Machine-learning estimates, not calculations

Nb-terminated NbB₂(0001) (aluminium diboride type) with a Ga(010) overlayer; surrogate r2SCAN+rVV10 (remark: this method has passed no lab check, and failed one on pairs that react); work of separation: 3.87 J/m²